Surrogate-model predictions

Within ML-estimated r2SCAN, palladium interstitial migration in bulk 2H-tungsten diselenide (charge state +2) is found to have a migration barrier of 0.96 eV.
Silicon interstitial migration in diamond-cubic germanium (charge state -2) was studied in ML-predicted r2SCAN, where its migration barrier equals 0.68 eV.
Within ML-r2SCAN, germanium interstitial migration in zinc-blende ZnSe (charge state +4) is found to have a migration barrier of 1.74 eV.
Within ML-HSE06, S migration by the interstitial mechanism in LiTaO3 (space group R3c) (rhombohedral, charge +2) is found to have a migration barrier of 1.46 eV.